Neural-network predictions for known or invented materials:

Formula; Space group; Case; Theory; Remark; Result
BeZn7TeSe7; R3m; -; ML-r2SCAN and r2SCAN+rVV10; -; high-frequency relative permittivity 6.4
Ca2CoRhGa; Imm2; -; ML-r2SCAN meta-GGA; -; G 32 GPa
Sr3SiO; Imma; C on O's site; ML-HSE06 hybrid DFT; further charges may be stable; charge-state transition level (0/+1) referenced to the VBM 0.0 eV
SiGe (Ge fraction 0.71875)/GaAsSb (Sb fraction 0.5625) heterojunction, coherently strained to (110)-oriented Ge; -; -; ML-HSE06 with spin–orbit coupling; this method failed a lab check; hole barrier from the first layer into the second layer -0.3 eV
RuAl2O5; P-1; -; ML-r2SCANh; -; ε(0) 13
amorphous Cu59Nb41 oxynitride with 17% N; -; -; ML-r2SCAN+rVV10; a learned potential made the glass; elastic modulus (E) 80 GPa
Be8Cu3Rh5; Pm-3m; -; ML-DFT (PBEsol); -; formation energy per atom -0.5 eV atom⁻¹
a-NbInGeSe (atomic ratio Nb:In:Ge:Se = 17:14:25:44); -; -; ML-r2SCAN+rVV10; a learned potential made the glass; dens. 5.4 g/cc
EuF3; Pnma; -; ML-r2SCAN meta-GGA; -; formation energy per atom -3.9 eV atom⁻¹
cubic PrCd(110) on tetragonal CuPN2(101); -; -; ML-r2SCAN+rVV10 with HSE06 band edges; "this method failed a lab check; 4f levels left out"; Schottky barrier to the conduction band 1.8 eV
TlTiS3O2; P-1; -; ML-r2SCAN+rVV10; -; effective hole mass 1.2 m_0
Ba3Te4; R-3m; neutral Te vacancy, Te-rich; ML-r2SCAN+rVV10; -; E_f 0.8 eV
cubic SrS(100) with an orthorhombic FeAs2(101) overlayer; -; -; ML-r2SCAN+rVV10; this method failed a lab check; W_sep 0.7 J/m^2
Ag4Ta4Tm3LaK4O20; P-1; -; ML-HSE06 hybrid DFT; -; high-frequency relative permittivity 3.9
Sc5TiZnSbPt3; P-6m2; -; ML-PBEsol with spin–orbit coupling; -; ρ(300 K) 94 μΩ cm
Ge(111) with a ScFe2 overlayer; -; -; ML-r2SCAN meta-GGA; -; interface energy 0.7 J/m^2